Approximate values from a learned model for known or invented materials:

With ML-r2SCAN+rVV10, we obtain for the ThIr5(0001) [P6/mmm]/PbI2(0001) [P6_3mc] [4H polytype] interface (remark: this method failed a lab check) a separation work of 0.9 J m⁻². With ML-r2SCAN+rVV10 with HSE06 band edges, we obtain for S on Si's site in Cu2CoSiS4 (space group Pmn21) (in the growth that favours it most) (remark: further charges may be stable) a defect formation energy E^f for a mid-gap Fermi level of 3.3 eV. With ML-r²SCAN, we obtain for tantalum silicon aluminum oxynitride glass (Si/(Ta+Si+Al) = 0.37, Al/(Ta+Si+Al) = 0.15, N/(N+O) = 0.38) (remark: a learned potential made the glass) a formation energy of -2.1 eV atom⁻¹. Calculations on Ca3Al2N4 (space group Pnma) with ML-r²SCAN yield an estimated band gap of 3.0 eV. With ML-r²SCAN, we obtain for CdSe (space group Fm-3m) a shear modulus of elasticity of 30 GPa. With ML-HSE, we obtain for KGd(NH2)4 (space group C2/c) an estimated band gap of 4.2 eV. Calculations on Sb_{Sn} in AgCrSnS3 (space group Cmcm) with ML-HSE (remark: further charges may be stable) yield a (+1/0) CTL above the VBM of 1.1 eV. Calculations on PdSn4Zr2Ge (space group P4/mmm) with ML-r²SCAN yield a bulk modulus K of 99 GPa. Calculations on the interface between V(110) and LiNbO3(11−20) (lithium niobate type) with ML-r2SCAN+rVV10 (remark: this method failed a lab check) yield an ideal work of separation (W_sep) of 3.0 J m⁻². With ML-r2SCAN+rVV10 with HSE06 band edges, we obtain for Te_{i} in Y2O2(TeO3) (space group Aem2) (Δμ at the growth limit of lowest defect ΔHf) (remark: further charges may be stable) a defect formation energy E^f for a mid-gap Fermi level of 3.4 eV. With ML-r²SCAN, we obtain for ZrFeTe (space group P-62m) a plasma energy ħω_p of 1.7 eV. Calculations on Si0.49Al0.33Y0.18O1.75 glass with an ML model of a learned potential yield a density of 3.0 g/cm^3. With ML-r²SCAN, we obtain for an Ag3ZnAl2(001) slab (space group Imma) an E_surf of 0.9 J m⁻². With ML-HSE, we obtain for BaSi2O5 (space group Pnma) a high-frequency dielectric constant ε∞ of 2.6. Calculations on the junction between GaAlSb (Ga content 62.5%) and Hg0.4375Zn0.125Mg0.4375Se on InP0.6875Sb0.3125(001) with ML-HSE06 with spin–orbit coupling (remark: this method failed a lab check) yield a conduction band discontinuity ΔEc (positive if higher in Hg0.4375Zn0.125Mg0.4375Se) of -1.0 eV. With ML-r2SCAN+rVV10 with HSE06 band edges, we obtain for R-3m YOF(0001) on R-3 In6WO12(0001) a valence band discontinuity ΔEv (positive if higher in YOF) of 0.3 eV. With ML-r2SCAN+rVV10, we obtain for the AlInP2(100) [P-4m2] [zincblende (110)]/ZnV2O6(001) [C2/m] interface, lattice match 2 (remark: this method failed a lab check) a separation work of 0.9 J m⁻². With ML-r2SCAN+rVV10 with HSE06 band edges, we obtain for CaCd2P2(10-11) [P-3m1] on a GaAs(111)A [F-43m] substrate, lattice match 3 a valence band discontinuity ΔEv (positive if higher in CaCd2P2) of -0.2 eV. With ML-r²SCAN, we obtain for In8Lu7YO24 (space group P-1) a shear modulus of elasticity of 72 GPa. Calculations on ThSc2GaN5 (space group C2/c) with ML-r²SCAN yield a mh* of 1.2 m₀. With ML-r²SCAN, we obtain for Ru at infinite dilution in elemental manganese (Mn) (space group P4_132) an impurity solution energy relative to its pure element of -0.6 eV. Calculations on the (001) surface of HfMnAu4 (space group C2/m) with ML-r²SCAN yield an E_surf of 1.3 J m⁻². With ML-r²SCAN, we obtain for distrontium silicate (Sr2SiO4) (space group I-42d) a bulk modulus K of 90 GPa. With ML-HSE, we obtain for Cd_{Na} in Na14Cd2O9 (space group P-3) (remark: further charges may be stable) a (+1/0) CTL above the VBM of 2.8 eV.